Approximate values from a learned model for possibly hypothetical materials.

When a (21-31)-oriented surface of La2PtGa (R3m, No. 160) is calculated with ML-r²SCAN, the ΔE_OOH* (r2SCAN) is 1.4 eV. When a (10-12)-oriented surface of Al3Ni (P6_3/mmc, No. 194) is calculated with ML-r²SCAN, the r²SCAN ΔE_ads(H) is -0.3 eV. We ran ML-r²SCAN on a (0001)-oriented surface of Sc4V2Sn18N3 (R-3m, No. 166) and found that its r²SCAN ΔE_ads(O) is 0.6 eV. When a (11-20)-oriented surface of Y3Mg2CrS8 (R-3m, No. 166) is calculated with an ML model of the study of adsorption in HSE06 (starting from r2SCAN's structures), the HSE06 adsorption energy of CO is -0.6 eV. We ran ML-RPBE on the (10-10) surface of Nb4SnGeC2 (P-6m2) and found that its energy of chlorine adsorption with the revised Perdew–Burke–Ernzerhof (RPBE) functional is -1.6 eV. When a (101)-oriented surface of Ti4PtN2 (Cmcm, No. 63) is calculated with ML-RPBE, the energy of hydrogen adsorption with the revised Perdew–Burke–Ernzerhof (RPBE) functional is -0.9 eV. We ran ML-r²SCAN on a (110)-oriented surface of PaNi4Pt (F-43m, No. 216) and found that its r²SCAN ΔE_ads(H) is -0.8 eV. When a (0001)-oriented surface of Hf2CBi2 (R-3m, No. 166) is calculated with ML-BEEF-vdW, on RPBE's structures, the ΔE_ads of H* (DFT, BEEF-vdW) is 0.9 eV. We ran ML-RPBE on a (001)-oriented surface of ScPd6Ga (Cmmm, No. 65) and found that its RPBE-calculated adsorption energy E_ads for CO is -1.4 eV. We ran ML-r²SCAN on the (111) surface of Ir10GaB3 (Fm-3m) and found that its r²SCAN ΔE_ads(F) is -0.3 eV. We ran ML-BEEF-vdW, on RPBE's structures on a (118)-oriented surface of CaFeRuGe2 (I-4m2, No. 119) and found that its ΔE_ads of H* (DFT, BEEF-vdW) is -0.4 eV. When a (001)-oriented surface of Zr3Zn7 (C2/m, No. 12) is calculated with ML-RPBE, the energy of nitrogen adsorption with the revised Perdew–Burke–Ernzerhof (RPBE) functional is -0.9 eV. When a (11-2)-oriented surface of Ba2Pd6AlGe (C2/m, No. 12) is calculated with ML-RPBE, the RPBE-calculated adsorption energy E_ads for OH is -0.8 eV. We ran ML-RPBE on a (100)-oriented surface of CrZn3P4 (P2_1/c, No. 14) and found that its energy of carbon adsorption with the revised Perdew–Burke–Ernzerhof (RPBE) functional is 3.3 eV. We ran ML-BEEF-vdW, on RPBE's structures on a (100)-oriented surface of Zr3Ta7Al2Ga14 (P-1, No. 2) and found that its adsorption energy ΔE_ads of CO calculated with the BEEF-vdW functional is -1.8 eV. We ran an ML model of the study of adsorption in HSE06 (starting from r2SCAN's structures) on a (103)-oriented surface of V5B2Sb (I4/mcm, No. 140) and found that its HSE06 adsorption energy of Cl is -2.7 eV. When a (10-11)-oriented surface of ScIn2O2 (P6/mmm, No. 191) is calculated with ML-RPBE, the energy of oxygen adsorption with the revised Perdew–Burke–Ernzerhof (RPBE) functional is -0.1 eV. We ran ML-r²SCAN on the (221) surface of ZnGe3 (Pm-3m) and found that its r²SCAN ΔE_ads(F) is -0.8 eV. When a (113)-oriented surface of Sr2Pt2Au (Cmce, No. 64) is calculated with ML-RPBE, the energy of hydrogen adsorption with the revised Perdew–Burke–Ernzerhof (RPBE) functional is -0.4 eV. When a (1-20)-oriented surface of La2Mg12In7 (P-3, No. 147) is calculated with ML-RPBE, the energy of sulfur adsorption with the revised Perdew–Burke–Ernzerhof (RPBE) functional is -2.2 eV. We ran ML-r²SCAN on a (130)-oriented surface of HfZrV18Ge5C12 (Cmcm, No. 63) and found that its ΔE_OH* (r2SCAN) is -1.7 eV. When a (0001)-oriented surface of BaCa3SnSi (R-3m, No. 166) is calculated with ML-RPBE, the RPBE-calculated adsorption energy E_ads for OH is -1.0 eV. When the (001) surface of CrNbO5 (P4/nmm) is calculated with an ML model of the study of adsorption in HSE06 (starting from r2SCAN+rVV10's structures), the HSE06 adsorption energy of CO is -0.1 eV. When a (112)-oriented surface of ScMg3 (I4/mmm, No. 139) is calculated with an ML model of the study of adsorption in HSE06 (starting from r2SCAN+rVV10's structures), the HSE06 adsorption energy of O is -2.8 eV.